Values estimated by a neural network for real and hypothetical materials (not calculations)

With ML-r²SCAN, we obtain for Au2AgBa6 (No. 58) an ωp of 1.69 eV.
Calculations on Pb4In2Ge3P (No. 115) with ML-r²SCAN yield an ωp of 3.72 eV.
With ML-r²SCAN, we obtain for FeAl4TiN5 (No. 123) an ωp of 3.01 eV.
With ML-r²SCAN, we obtain for PtPdRhHf (No. 47) an ωp of 4.50 eV.
Calculations on Ga2Fr3 (No. 136) with ML-r²SCAN yield a plasma energy ħω_p (r2SCAN) of 1.55 eV.
Calculations on V3ZnInSiPdRh2 (I4/mmm) with ML-r²SCAN yield an ωp of 2.53 eV.
Calculations on Zn3Au3Ni2 (No. 71) with ML-r²SCAN yield an ωp of 6.03 eV.
Calculations on MnNb4NiF22 (Pm-3m) with ML-r²SCAN yield an ωp of 0.82 eV.